Predictions of a model fitted to DFT for possibly hypothetical materials (not calculations):

Crystal & Symmetry & Case & Method & Remark & Result \\
\hline
β-Al0.5In0.25Ga1.25O3–β-Al1.25In0.5Ga0.25O3 heterointerface on β-AlGaO3(001) & - & - & an ML model of a dielectric-dependent hybrid + spin-orbit coupling & this method failed a lab check & conduction band step from the first layer to the second layer 0.2 eV \\
RbNaY2O4 & P63mc & - & ML-DFT (r2SCAN) & - & K0 89 GPa \\
BiOI monolayer on a TiTe2 electrode & - & - & ML-r2SCAN+rVV10 & - & work per unit area to rigidly separate the interface 0.2 J/m² \\
Y2Se3 & Immm & (011) surface & an ML model of the study of adsorption in HSE06+D4 (starting from r2SCAN+rVV10's structures) & - & ΔE_ads(CO) at the HSE06-D4 level -0.6 eV \\
Ba8La16Se7S & P2/m & - & ML-r2SCAN+rVV10 & - & ΔHf -1.1 eV/atom \\
ordered Ge0.5Sn0.5 & F-43m & - & ML-DFT (r2SCAN) & - & orientation-averaged linear expansion coefficient α(300 K) 6 ppm/°C \\
TlTaO4 & P2/c & - & ML-DFT (r2SCAN) & - & shear modulus μ 52 GPa \\
Bi2ScCrO6 & P-1 & - & ML-r2SCAN+U & - & K0 141 GPa \\
Ti15WS32 & R-3m & - & ML-DFT (r2SCAN) & - & ΔHf -1.4 eV/atom \\
YFe2BC & Cmcm & (010) surface & ML-DFT (PBEsol) & - & surface energy 2.4 J/m² \\
Pa3SiSn2Ir6Os3 & P21/m & (001) surface & ML-r2SCAN+rVV10 & - & work function 4.5 eV \\
BaBr2F8 & I-4 & - & ML-DFT (r2SCAN) & - & electronic dielectric constant 2.5 \\
P42/mnm IrO2(100) on Immm CsS(101) & - & - & ML-r2SCAN+rVV10 & this method failed a lab check & interface separation energy 1.1 J/m² \\
amorphous Hf48Zr42Si10 oxide & - & - & ML-r2SCAN+rVV10 & a learned potential made the glass & mass density (ρ) 7.1 g cm⁻³ \\
WS2 monolayer on a TiN(110) electrode & - & - & ML-r2SCAN+rVV10 with HSE06 band edges & this method failed a lab check & Schottky barrier Φn 0.3 eV \\
LiCr4CoP3O17 & P1 & - & ML-r2SCAN+U & - & ΔHf -2.3 eV/atom \\
Cs2Rb2PdO4 & C2/m & - & ML-DFT (r2SCAN) & - & predicted band gap 0.4 eV \\
TbAs(100) [Fm-3m] on Li3N(11-20) [P6/mmm] & - & - & ML-r2SCAN+rVV10 & this method failed a lab check & interface separation energy 1.2 J/m² \\
Nb3Ga4Cu & R-3m & - & ML-DFT (r2SCAN) & - & orientation-averaged linear expansion coefficient α(300 K) 10 ppm/°C \\
Ce4PdAl3 & Ama2 & - & ML-hybrid DFT (HSE06) & - & predicted band gap 0.0 eV \\
Be2GaSbTe2 & Cmc21 & (110) surface & ML-r2SCAN+rVV10 & - & surface energy 0.6 J/m² \\
BaHfN2(001) [P4/nmm] on Al2O3(100) [C2/m] & - & - & ML-r2SCAN+rVV10 & this method failed a lab check & interface separation energy 0.8 J/m² \\
Ni3Sn4Pb2O13 & P-1 & - & ML-DFT (r2SCAN) & - & effective mass (holes) 5 m_e \\
CoInS2 & P-4m2 & Co-site vanadium & ML-r2SCAN with HSE06 band edges & further charges may be stable & (+/0) defect level above the top of the valence band 1.2 eV \\